Estimates for ideal, clean interfaces

NbN(100) [Fm-3m] grown on NbSe<sub>3</sub>(10-1) [P2<sub>1</sub>/m] / ML-estimated r2SCAN+rVV10 / ideal work of separation: 0.9 J/m^2
P21/c MoO2(010) on Fm-3m Pt(100) / ML-estimated r2SCAN+rVV10 / ideal work of separation: 1.8 J/m^2
I4/mcm Ta2B(001) on P4/mmm FePt(001) / ML-estimated r2SCAN+rVV10 / ideal work of separation: 5.3 J/m^2
SrNb<sub>2</sub>O<sub>6</sub>(010) [P2<sub>1</sub>/c] grown on TlCl(110) [Pm-3m] / ML-estimated r2SCAN+rVV10 / ideal work of separation: 0.7 J/m^2
Cu<sub>3</sub>Sn(100) [Pmmn] grown on NbAu<sub>2</sub>(10-10) [P6/mmm] / ML-estimated r2SCAN+rVV10 / ideal work of separation: 3.6 J/m^2
TiAl(110) [P4/mmm] grown on Sr<sub>2</sub>Ru<sub>3</sub>O<sub>10</sub>(10-1) [C2/m] / ML-estimated r2SCAN+rVV10 / ideal work of separation: 5.5 J/m^2
WSi<sub>2</sub>(001) [I4/mmm] grown on TiW(100) [Fd-3m] [bcc (100)] / ML-estimated r2SCAN+rVV10 / ideal work of separation: 5.4 J/m^2
Ag(110) [Fm-3m] grown on Al(111) [Fm-3m] / ML-estimated r2SCAN+rVV10 / ideal work of separation: 1.9 J/m^2
Hf<sub>3</sub>Si<sub>2</sub>(100) [P4/mbm] grown on ThNi<sub>2</sub>(10-11) [P6/mmm] / ML-estimated r2SCAN+rVV10 / ideal work of separation: 3.6 J/m^2
F-43m BeTe(110) on Fm-3m NaCl(100) / ML-estimated r2SCAN+rVV10 / ideal work of separation: 0.2 J/m^2
PdTe(0001) [P6<sub>3</sub>/mmc] grown on W(110) [Im-3m] / ML-estimated r2SCAN+rVV10 / ideal work of separation: 3.4 J/m^2
Y<sub>3</sub>Ge<sub>5</sub>(001) [Fdd2] grown on BaSnO<sub>3</sub>(110) [Pm-3m] / ML-estimated r2SCAN+rVV10 (remark: this method failed a lab check: work of separation) / ideal work of separation: 1.9 J/m^2
Mo<sub>3</sub>Al<sub>2</sub>C(110) [P4<sub>1</sub>32] grown on Ca<sub>3</sub>SnO(110) [Pm-3m] / ML-estimated r2SCAN+rVV10 (remark: this method failed a lab check: work of separation) / ideal work of separation: 1.8 J/m^2
Pm-3m Pd3Sn(100) on P63/mmc NiSb(10-11) / ML-estimated r2SCAN+rVV10 / ideal work of separation: 3.2 J/m^2
Er(10-10) [P6<sub>3</sub>/mmc] grown on HfH<sub>2</sub>(101) [I4/mmm] / ML-estimated r2SCAN+rVV10 / ideal work of separation: 2.4 J/m^2
P4/mmm TiAl(101) on P63/mmc Ti2AlC(0001) / ML-estimated r2SCAN+rVV10 / ideal work of separation: 4.1 J/m^2
YRh<sub>2</sub>(100) [Fd-3m] grown on ZnAl<sub>2</sub>Te<sub>4</sub>(100) [I-4] / ML-estimated r2SCAN+rVV10 (remark: this method failed a lab check: work of separation) / ideal work of separation: 2.1 J/m^2
IrSi(101) [Pnma] grown on MnO<sub>2</sub>(110) [P4<sub>2</sub>/mnm] / ML-estimated r2SCAN+rVV10 (remark: this method failed a lab check: work of separation) / ideal work of separation: 2.1 J/m^2
P42/mnm CoGa3(100) on P213 CoSi(110) / ML-estimated r2SCAN+rVV10 / ideal work of separation: 3 J/m^2
Fe<sub>3</sub>Al<sub>2</sub>Si<sub>4</sub>(001) [Cmcm] grown on V<sub>3</sub>B<sub>4</sub>(112) [Immm] / ML-estimated r2SCAN+rVV10 / ideal work of separation: 3.8 J/m^2
Sr<sub>2</sub>Sn(001) [Pnma] grown on PrOBr(001) [P4/nmm] / ML-estimated r2SCAN+rVV10 / ideal work of separation: 0.4 J/m^2
R-3m Y2C(0001) on I4/mcm CoSn2(100) / ML-estimated r2SCAN+rVV10 / ideal work of separation: 2.3 J/m^2
R-3m PtCoO2(01-12) on Pm-3m FeNi3(110) / ML-estimated r2SCAN+rVV10 / ideal work of separation: 3 J/m^2
P63/mmc AlTi4N3(0001) on Pm-3n Nb3Au(110) / ML-estimated r2SCAN+rVV10 / ideal work of separation: 4.5 J/m^2